Properties predicted by machine learning for possibly hypothetical materials (not first-principles results)

## Cu2MgBaSe2S2 (space group C2), Se vacancy
ML-r2SCAN with HSE06 band edges results
remark: further charges may be stable
(0/−) CTL below the CBM: 0.3 eV

## AgInP2Se6 (space group P-31c), F on Se's site
ML-r2SCAN+rVV10 with HSE06 band edges results
remark: further charges may be stable
(0/−) CTL below the CBM: 0.7 eV

## Bi2Mg2Sr (space group P-3m1), Ga_{Bi}
ML-HSE results
remark: further charges may be stable
(0/−) CTL below the CBM: 0.9 eV

## dicalcium silicate (space group I4/mmm), Fe_{Ca}
ML-HSE results
remark: further charges may be stable
(0/−) CTL below the CBM: 1.7 eV

## zinc peroxide (space group Pa-3), H_{i}
ML-HSE results
remark: further charges may be stable
(0/−) CTL below the CBM: 3.3 eV

## Mg3MoN4 (space group Pmn2_1), Li_{Mg}
ML-r2SCAN with HSE06 band edges results
remark: further charges may be stable
(0/−) CTL below the CBM: 3.6 eV

## TlPt2Se3 (space group P-3m1), N on Se's site
ML-r2SCAN with HSE06 band edges results
remark: further charges may be stable
(0/−) CTL below the CBM: 0.4 eV

## ScSbTe3 (space group Pnma), Mn on Sc's site
ML-HSE results
remark: further charges may be stable
(0/−) CTL below the CBM: 1.0 eV

## Mg3BeCd4Ge8As16 (space group C2), O on As's site
ML-DD-RSH-CAM results
remark: further charges may be stable
(0/−) CTL below the CBM: 0.7 eV

## barium telluride (space group Fm-3m), As_{Te}
ML-DD-RSH-CAM results
remark: further charges may be stable
(0/−) CTL below the CBM: 1.5 eV

## K2Pd3S4 (space group Fmmm), Na_{K}
ML-HSE results
remark: further charges may be stable
(0/−) CTL below the CBM: 0.0 eV

## P5Th2 (space group Pbcn), N_{P}
ML-r2SCAN with HSE06 band edges results
remark: further charges may be stable
(0/−) CTL below the CBM: 0.0 eV

## hafnium nickel tin (space group F-43m), Mn_{Sn}
ML-r2SCAN with HSE06 band edges results
remark: further charges may be stable
(0/−) CTL below the CBM: 0.3 eV

## C4H6AgF6N2Sb (space group P2_1/c), N_{F}
ML-r2SCAN with HSE06 band edges results
remark: further charges may be stable
(0/−) CTL below the CBM: 2.2 eV

## BiF5 (space group I4/m), In on Bi's site
ML-r2SCAN+rVV10 with HSE06 band edges results
remark: further charges may be stable
(0/−) CTL below the CBM: 1.6 eV

## ordered CuAlTe0.5S1.5 (space group C2), N_{S}
ML-DD-RSH-CAM results
remark: further charges may be stable
(0/−) CTL below the CBM: 2.2 eV

## GeS3Sn (space group P-1), N_{S}
ML-HSE results
remark: further charges may be stable
(0/−) CTL below the CBM: 1.7 eV

## Cr2GaO8Rb (space group C2/m), H_{i}
ML-HSE results
remark: further charges may be stable
(0/−) CTL below the CBM: 0.1 eV

## InNaSSe (space group Cc), N_{S}
ML-DD-RSH-CAM results
remark: further charges may be stable
(0/−) CTL below the CBM: 1.5 eV

## ordered Mg0.75Zn0.25Te (space group P-43m), vanadium atom occupying a Zn lattice site
ML-r2SCAN+rVV10 with HSE06 band edges results
remark: further charges may be stable
(0/−) CTL below the CBM: 0.0 eV

## lithium orthothioborate (space group Pnma), Zn_{Li}
ML-DD-RSH-CAM results
remark: further charges may be stable
(0/−) CTL below the CBM: 1.1 eV

## Ga3O14SbSn2Sr3 (space group P321), In_{Sn}
ML-HSE results
remark: further charges may be stable
(0/−) CTL below the CBM: 3.4 eV

## BaBe2Si2O7 (space group Pmn21), Li on Be's site
ML-r2SCAN with HSE06 band edges results
remark: further charges may be stable
(0/−) CTL below the CBM: 6.2 eV

## aluminum niobate (space group C2/m), Cr_{Nb}
ML-r2SCAN with HSE06 band edges results
remark: further charges may be stable
(0/−) CTL below the CBM: 2.7 eV

## RbAuUTeSe2 (space group Cmcm), Se vacancy
ML-r2SCAN with HSE06 band edges results
remark: further charges may be stable
(0/−) CTL below the CBM: 0.4 eV

## Al5C3N (space group P63/mmc), Ga on Al's site
ML-HSE results
remark: further charges may be stable
(0/−) CTL below the CBM: 0.0 eV

## Sr2Sn (space group Pnma), Li on Sr's site
ML-HSE results
remark: further charges may be stable
(0/−) CTL below the CBM: 0.6 eV

## Cu2MgSSiTe3 (space group Cm), P_{Si}
ML-r2SCAN+rVV10 with HSE06 band edges results
remark: further charges may be stable
(0/−) CTL below the CBM: 0.6 eV

## rubidium hydride (space group Fm-3m), Cu_{i}
ML-HSE results
remark: further charges may be stable
(0/−) CTL below the CBM: 0.1 eV

## ordered In0.875Ga0.125P (space group F-43m), Se_{P}
ML-r2SCAN+rVV10 with HSE06 band edges results
remark: further charges may be stable
(0/−) CTL below the CBM: 0.0 eV

## wurtzstannite copper zinc silicon selenide, Li_{Zn}
ML-r2SCAN with HSE06 band edges results
remark: further charges may be stable
(0/−) CTL below the CBM: 1.6 eV

## CsAgO (space group I4/mmm), interstitial H
ML-DD-RSH-CAM results
remark: further charges may be stable
(0/−) CTL below the CBM: 0.7 eV